Estimates, from a fitted model

# ML-estimated Young modulus [GPa]; ML-estimated characteristic Debye temperature [kelvins]
Ta2Ge | 274, 350
MoC | 546, 760
Ta1.6Mn1.4 | 283, 370
monoclinic GaH10C4N3 (No. 14) | 17.2, 300
P63/mmc C2Ge0.8Si0.2Zr3 | 277, 560
Zr6FeP2 | 199, 370
Ta0.54Fe0.46 | 265, 340
Ta6Co7 | 270, 340
AlCr2N | 249, 610
ScV2 | 68, 280
hexagonal Nb1.1Fe1.9 (No. 194) | 253, 450
EuFe4 | 116, 290
Nb0.63Ni2.37 | 238, 390
HfAu3 | 150, 220
DyAl3C3 | 293, 680
NdZr9Co4Sb15 | 143, 300